# Estimates from a network trained on simulations

ML-r2SCAN+rVV10 gives AlF3 (10-11) with a CaSc2O4 (100) overlayer (remark: this method failed a lab check) a separation work of 1.24 J m⁻².

ML-DFT (r2SCAN) predicts that GeSi2As3 in No. 8 has a total (electronic + ionic) dielectric constant of 10.2.

an ML model of a dielectric-dependent hybrid+SOC predicts that an AgTaO3/LaLu0.75Al0.25O3 heterostructure, strained to KTa0.75Sb0.25O3 (001) (remark: this method failed a lab check) has a ΔE_v (first layer relative to the second layer) of 0.11 eV.

ML-DFT (r2SCAN) predicts that Zr3In2Co4Ni6W in No. 12 has a room-temperature resistivity of 60 micro-ohm cm.

ML-DFT (r2SCAN) gives HgTaCl7 in No. 11 an effective hole mass of 4.3 m_0.

ML-DFT (r2SCAN) gives SiO2/HfO2 (amorphous, oxide dipole layer with Pr/Sc = 75/25) (remark: a learned potential made the glass; this method failed a lab check; the HfO2 is largely crystalline) a gate threshold voltage shift of -0.518 V.

ML-r2SCAN+U gives Cs2PuBr2Cl4 in No. 12 a heat of formation of -2.14 eV/atom.

ML-r2SCAN+U predicts that dilithium cuprate (130) in No. 36 has an ionisation energy of 4.30 eV.

ML-r2SCAN+rVV10 with HSE06 band edges predicts that P63/mmc Zr(0001) on I-42m Zr3GeO8(001) (remark: this method failed a lab check) has a Φ_Bn of 1.07 eV.

ML-DFT (r2SCAN) predicts that the TaIr3–3C-SiC (110) interface has an interfacial energy of 2.36 J m⁻².

ML-DFT (r2SCAN) predicts that Sr4NiPd3B4N4 in No. 6 has a predicted E_g of 0.00 eV.

ML-DFT (r2SCAN) gives titanium monosilicide (0001) in No. 166 a vacuum work function of 3.81 eV.